These calculated values have been blurred a little, so none is exact

[approximate HSE06 hybrid DFT] zinc-blende SiGe, boron–vacancy defect pair (B_Si–v_Si), ordered alloy (remark: B_Si–v_Si(+1) can rearrange into a lower defect; B_Si–v_Si can rearrange into a lower defect): (1+/0) CTL above the VBM = -0.32 eV